Machine-learning estimates, not calculations

Na(110)/Ta-terminated ε-TaN-structured TaN(0001) by ML-r2SCAN+rVV10 (remark: this method has passed no lab check, and failed one on pairs that react) -> work of separation 2.1 J m⁻²
P63/mmc Tc(0001) on Fm-3m Al(100) by ML-r2SCAN+rVV10 -> work of separation 4.23 J m⁻²
tetragonal YPO4(100) with a scheelite HfGeO4(112) overlayer by ML-r2SCAN+rVV10 -> work of separation 1.65 J m⁻²
monoclinic Cu2GeSe3(010) with a cubic LaH2(111) overlayer by ML-r2SCAN+rVV10 (remark: this method failed a lab check: work of separation) -> work of separation 1.85 J m⁻²
cubic CuI(110) with an orthorhombic Ag2BaSnS4(001) overlayer by ML-r2SCAN+rVV10 -> work of separation 0.37 J m⁻²
tetragonal AgInSe2(101) with a cubic Cu3Au(100) overlayer by ML-r2SCAN+rVV10 (remark: this method failed a lab check: work of separation) -> work of separation 1.63 J m⁻²
I4/mcm Nb5Ge3(110) on Cc Cu2GeS3(010) by ML-r2SCAN+rVV10 (remark: this method failed a lab check: work of separation) -> work of separation 2.85 J m⁻²
rhombohedral Al2O3(0001) with an orthorhombic FeAl3Si2(110) overlayer by ML-r2SCAN+rVV10 (remark: this method failed a lab check: work of separation) -> work of separation 1.75 J m⁻²
cubic RbH(110) with a body-centered cubic Li(111) overlayer by ML-r2SCAN+rVV10 (remark: this method failed a lab check: work of separation) -> work of separation 0.61 J m⁻²
P6/mmm La10Si8O3(10-10) on P6/mmm SrPd5(0001) by ML-r2SCAN+rVV10 -> work of separation 3.71 J m⁻²
rhombohedral Ba3Nb2O8(0001) with an orthorhombic Cu2GeTe3(010) overlayer by ML-r2SCAN+rVV10 (remark: this method failed a lab check: work of separation) -> work of separation 0.34 J m⁻²
triclinic HfZrO4(001) [baddeleyite (001)] with a cubic Nb3Sn(110) overlayer by ML-r2SCAN+rVV10 (remark: this method failed a lab check: work of separation) -> work of separation 2.41 J m⁻²
Ba(110)/TiSi(001) by ML-r2SCAN+rVV10 (remark: this method has passed no lab check, and failed one on pairs that react) -> work of separation 1.55 J m⁻²
Sc(0001)/rutile-structured TiO2(110) by ML-r2SCAN+rVV10 (remark: this method failed a lab check: a work of adhesion's change between two substrates) -> work of separation 3.57 J m⁻²
face-centered cubic Au(110) with a pyrite CuS2(110) overlayer by ML-r2SCAN+rVV10 -> work of separation 1.3 J m⁻²
trigonal CaSb2O6(10-12) with a rhombohedral NaN3(01-12) overlayer by ML-r2SCAN+rVV10 -> work of separation 0.74 J m⁻²
orthorhombic NiSi(001) with a cubic AuZn(100) overlayer by ML-r2SCAN+rVV10 -> work of separation 2.56 J m⁻²
In(101)/TiO2-terminated BaTiO3(001) by ML-r2SCAN+rVV10 (remark: this method failed a lab check: a work of adhesion's change between two substrates) -> work of separation 0.84 J m⁻²
Im-3m Nb(100) on Pna21 ZnSiN2(100) by ML-r2SCAN+rVV10 (remark: this method failed a lab check: work of separation) -> work of separation 2.9 J m⁻²
P4/mmm NbRu(101) on P63mc Ru7B3(10-10) by ML-r2SCAN+rVV10 -> work of separation 5.25 J m⁻²
face-centered cubic Au(111) with a monoclinic Sr2Ru3O10(100) overlayer by ML-r2SCAN+rVV10 -> work of separation 0.65 J m⁻²
cubic TaIr3(111) with a D019 Ti3Al(0001) overlayer by ML-r2SCAN+rVV10 -> work of separation 5.82 J m⁻²
orthorhombic AlInN2(010) [wurtzite (10-10)] with a cubic Mo3Si(100) overlayer by ML-r2SCAN+rVV10 (remark: this method failed a lab check: work of separation) -> work of separation 2.94 J m⁻²
delafossite PtCoO2(0001) with a hexagonal Zr(10-11) overlayer by ML-r2SCAN+rVV10 -> work of separation 6.91 J m⁻²
R-3m RbPrSe2(0001) on P-3m1 Ho2O2Se(0001) by ML-r2SCAN+rVV10 -> work of separation 0.22 J m⁻²
Li(110)/NiSi(111) by ML-r2SCAN+rVV10 (remark: this method has passed no lab check, and failed one on pairs that react) -> work of separation 2.21 J m⁻²
cubic Si(100) with a cubic HfPdSn(100) overlayer by ML-r2SCAN+rVV10 -> work of separation 2.46 J m⁻²
Mo(110)/diamond-structured C(001) by ML-r2SCAN+rVV10 (remark: this method failed its lab check) -> work of separation 4.22 J m⁻²
TiSi2(010) [Cmcm] with an orthorhombic Ag3Sn(100) overlayer by ML-r2SCAN+rVV10 -> work of separation 2.16 J m⁻²
cubic ScAl3(100) with a L12 VRh3(100) overlayer by ML-r2SCAN+rVV10 -> work of separation 4.95 J m⁻²
Pb(111) on KCl(110) (rock salt structure) by ML-r2SCAN+rVV10 (remark: this method failed a lab check: a work of adhesion's change between two substrates) -> work of separation 0.29 J m⁻²
tetragonal CsAgO(110) with a rhombohedral CaCN2(11-20) overlayer by ML-r2SCAN+rVV10 -> work of separation 0.75 J m⁻²